Rough figures, taken from calculations and perturbed at random.

For diffusion of the N_O-V_O complex in lanthanum(III) oxide (P-3m1, trigonal, hexagonal, q = +1), we find the approximate HSE06 migration energy for two-dimensional diffusion in the (0 0 1) plane to be 1.09 eV.
With the approximate r²SCAN functional, the migration barrier in all three dimensions for Ti diffusing interstitially in cadmium(II) telluride (F-43m, cubic, zinc-blende, q = +2, unpaired electrons: 2) works out to about 0.7 eV.
For H diffusing interstitially in columbium (Im-3m, cubic, bcc), approximate r²SCAN gives the migration barrier in all three dimensions as about 0.31 eV.
Using approximate HSE06, we find that the migration barrier in all three dimensions for Ni diffusing interstitially in lanthanum aluminum oxide (R-3c, rhombohedral, rhombohedral, q = +1, unpaired electrons: 1) is about 2.3 eV.
The value we adopt for the approximate r²SCAN migration barrier in all three dimensions of P migration by the interstitial mechanism in GeO2 (P42/mnm, rutile, charge +3) is 2.88 eV.
